Estimates, from a fitted model

# ML-estimated fundamental gap [eV]; ML-estimated optical dielectric constant; ML-estimated volume per atom V₀ [Å³]; ML-estimated thermal conductivity κ [W/m·K]
C2/m HfCu2Sr2Se5 = 1.26 7.7 23.3 0.84
Bi3FeGa6Te15 = 0.55 14 30.9 0.95
RbHg4Al5S12 = 2.76 5.1 23.7 0.78
Ga3Te2.38Se0.62 = 1.54 8 28.5 4.90
La3LuS6 = 2.11 6.8 24.2 1.35
In0.2Tl0.8Sb2S4Cl = 1.80 8 25.9 0.65
Bi0.64Sb1.36Te2S = 0.33 29 30.1 0.77
Ag3La2KTe5 = 1.32 9 31.0 0.61